Formula & Space group & Case & Functional & Remark & Result \\
\hline
Rb$_{2}$TeS$_{4}$ & C2 & substitutional fluorine on the sulfur site (F$_{S}$) & an ML model of the study of a defect (r2SCAN+rVV10, against HSE06's band edges) & further charges may be stable & defect's formation energy in mid-gap, under the growth that favours it 1.2 eV \\
Ca$_{6}$Sb$_{2}$O & Fm-3m & gallium at an interstitial site (Ga$_{i}$) & an ML model of the study of a defect (r2SCAN, against HSE06's band edges) & further charges may be stable & defect's formation energy in mid-gap, under the growth that favours it 2.9 eV \\
CdSe & R3m & substitutional bromine on the selenium site (Br$_{Se}$), in the growth limit that most favours this defect & ML-r2SCAN with HSE06 band edges & further charges may be stable & formation energy with Fermi level in mid gap -0.2 eV \\
SrGa$_{2}$O$_{4}$ & P2$_{1}$/c & substitutional chlorine on the oxygen site (Cl$_{O}$) & an ML model of the study of a defect (r2SCAN, against HSE06's band edges) & further charges may be stable & defect's formation energy in mid-gap, under the growth that favours it 0.7 eV \\
HfS3 & P21/m & Cl on S's site & an ML model of the study of a defect (r2SCAN+rVV10, against HSE06's band edges) & further charges may be stable & defect's formation energy in mid-gap, under the growth that favours it 0.7 eV \\
YSbSe$_{3}$ & P2$_{1}$/m & antisite selenium on the antimony sublattice (Se$_{Sb}$), in the growth limit that most favours this defect & ML-r2SCAN+rVV10 with HSE06 band edges & further charges may be stable & formation energy with Fermi level in mid gap 1.0 eV \\
Na2PtSe2 & Cmc21 & As on Se's site, in the growth that favours it most & ML-r2SCAN with HSE06 band edges & further charges may be stable & formation energy with Fermi level in mid gap 1.1 eV \\
In$_{3}$PO$_{4}$ & P6$_{3}$ & substitutional magnesium on the indium site (Mg$_{In}$), in the growth limit that most favours this defect & ML-r2SCAN with HSE06 band edges & further charges may be stable & formation energy with Fermi level in mid gap 1.8 eV \\